Ca4RuSn (Cm); ML-DFT (r2SCAN); DOS at EF 0.399 per eV per atom